Estimates for ideal, clean interfaces

estimated r2SCAN+rVV10 run on Pnnm Zr2Se(100) on P-3m1 PtTe2(0001) finished: work of separation W_sep = 1.13 J/m2
estimated r2SCAN+rVV10 run on PtTe2(0001) (P-3m1)/LaMg3(111) (Fm-3m) finished: work of separation W_sep = 1.53 J/m2
estimated r2SCAN+rVV10 run on KLaTe2(10-14) (R-3m)/Sr2PdO3(001) (Immm) finished: work of separation W_sep = 0.55 J/m2
estimated r2SCAN+rVV10 run on Sr3SnO(110) (Pm-3m)/Cs2S(100) (Pnma) (remark: this method failed a lab check: work of separation) finished: work of separation W_sep = 0.53 J/m2
estimated r2SCAN+rVV10 run on Dy(10-11) (P63/mmc)/BaF2(111) (Fm-3m) (remark: this method failed a lab check: work of separation) finished: work of separation W_sep = 0.85 J/m2
estimated r2SCAN+rVV10 run on Li3Sb(111) (Fm-3m)/PbO(100) (Pbcm) finished: work of separation W_sep = 0.36 J/m2
estimated r2SCAN+rVV10 run on PtAl(110) (P213)/TaGe2(10-10) (P6222) finished: work of separation W_sep = 3.45 J/m2
estimated r2SCAN+rVV10 run on CdP2(100) (Pna21)/CaTiO3(010) (Pnma) finished: work of separation W_sep = 0.81 J/m2
estimated r2SCAN+rVV10 run on MnPd(110) (P4/mmm)/IrGe(001) (Pnma) finished: work of separation W_sep = 2.86 J/m2
estimated r2SCAN+rVV10 run on Ni3Sn4(001) (C2/m)/ZrTe(10-10) (P-6m2) finished: work of separation W_sep = 0.91 J/m2
estimated r2SCAN+rVV10 run on HfMo2(100) (Fd-3m)/InGaAs2(100) (P-4m2) [zincblende (110)] (remark: this method failed a lab check: work of separation) finished: work of separation W_sep = 3.27 J/m2
estimated r2SCAN+rVV10 run on OsP2(010) (Pnnm)/Al5C3N(0001) (P63/mmc) finished: work of separation W_sep = 0.86 J/m2
estimated r2SCAN+rVV10 run on Ta(110) on Nb2C(0001) (anti-CdI2 structure) (remark: this method has passed no lab check, and failed one on pairs that react) finished: work of separation W_sep = 5.44 J/m2
estimated r2SCAN+rVV10 run on Au(111) (Fm-3m)/TaRu(101) (P4/mmm) finished: work of separation W_sep = 3.29 J/m2
estimated r2SCAN+rVV10 run on ZnGeP2(100) (I-42d)/BaO2(001) (I4/mmm) finished: work of separation W_sep = 1.06 J/m2
estimated r2SCAN+rVV10 run on B13C2(0001) (R-3m)/PaAs(100) (Fm-3m) finished: work of separation W_sep = 2.41 J/m2
estimated r2SCAN+rVV10 run on NbGe2(0001) (P6222)/TlBiS2(0001) (R-3m) (remark: this method failed a lab check: work of separation) finished: work of separation W_sep = 0.65 J/m2
estimated r2SCAN+rVV10 run on FePd(101) (P4/mmm)/CdTe(111)B (F-43m) (remark: this method failed a lab check: work of separation) finished: work of separation W_sep = 1.51 J/m2
estimated r2SCAN+rVV10 run on I4/mcm Fe2B(101) on P4/mmm Sr2Nb5O9(001) finished: work of separation W_sep = 2.03 J/m2
estimated r2SCAN+rVV10 run on Pm-3m Sc3InN(100) on R-3m Al4C3(0001) (remark: this method failed a lab check: work of separation) finished: work of separation W_sep = 1.51 J/m2
estimated r2SCAN+rVV10 run on HfSiO4(110) (I41/amd)/CaS(100) (Fm-3m) finished: work of separation W_sep = 0.45 J/m2
estimated r2SCAN+rVV10 run on P-62m NaO(10-10) on R-3m RbSmO2(10-14) finished: work of separation W_sep = 0.92 J/m2
estimated r2SCAN+rVV10 run on V(110) (Im-3m)/Na2HgO2(110) (I4/mmm) (remark: this method failed a lab check: work of separation) finished: work of separation W_sep = 4.5 J/m2
estimated r2SCAN+rVV10 run on Ga(111) (Cmce)/SrMg2As2(0001) (P-3m1) (remark: this method failed a lab check: work of separation) finished: work of separation W_sep = 1.04 J/m2